Machine-learning estimates, not calculations

At the ML-DFT-HSE06 level, a Sn–Ag defect pair (Sn_{Si}–Ag_{Si}) in quartz (silica) (P3₂21) (remark: shallow levels aren't counted) shows an E(0/+1) - E_VBM of 0.64 eV. According to ML-predicted DFT-HSE06, a Se–C defect pair (Se_{O}–C_{Al}) in theta-alumina has a pairing energy (energy released on pairing) for neutral defects of 1.6 eV.